{"formula": "MgP₂", "sg": "P4₃2₁2", "xc": "ML-HSE", "estimated band gap [eV]": 2.2}